Machine-learning estimates, not calculations

compound & space group & case & method & remark & result \\
\hline
ferroelectric orthorhombic HfO$_2$ & - & Si$_{Hf}$-Fe$_{i}$ complex & ML-HSE06 hybrid DFT & shallow levels aren't counted & trap level E$_t$ − E$_v$ (+2/+1) 2.88 eV \\
SiC & P6$_3$mc, No. 186 & diffusion of the Bi$_{C}$-V$_{C}$ complex, 4H, q=-2 & ML-estimated HSE06 hybrid DFT & - & migration barrier 4.25 eV \\
monoclinic ZrO$_2$ & P2$_1$/c, No. 14 & Ga$_{O}$-K$_{Zr}$ complex & surrogate HSE06 hybrid DFT & shallow levels aren't counted & trap level E$_t$ − E$_v$ (+4/+2) 1.34 eV \\